Estimated by a model fitted to DFT

Fd-3m SrPd2(100) on P213 PdGa(100) / ML-r²SCAN+rVV10 / work of separation: 2.36 J/m^2
Ti(0001) [P63/mmc] covered by TiH2(112) [I4/mmm] / ML-r²SCAN+rVV10 / work of separation: 3.34 J/m^2
Ir2P(110) [Fm-3m] covered by TaSe3(001) [P21/m] / ML-r²SCAN+rVV10 / work of separation: 1.46 J/m^2
SnSb2Te4(0001) [R-3m] covered by B(10-11) [R-3m] / ML-r²SCAN+rVV10 / work of separation: 1.67 J/m^2
MgTiO3(0001) [R-3] covered by BeS(110) [F-43m] / ML-r²SCAN+rVV10 / work of separation: 0.4 J/m^2
Pm-3m VIr3(100) on I4/m Ba2CaWO6(001) / ML-r²SCAN+rVV10 (remark: this method failed a lab check: work of separation) / work of separation: 1.76 J/m^2
P-3m1 Pr2O2S(01-11) on I4/mmm Tb2O2Te(102) / ML-r²SCAN+rVV10 / work of separation: 1.08 J/m^2
CuBSe2(110) [I-42d] covered by Pt(111) [Fm-3m] / ML-r²SCAN+rVV10 (remark: this method failed a lab check: work of separation) / work of separation: 1.82 J/m^2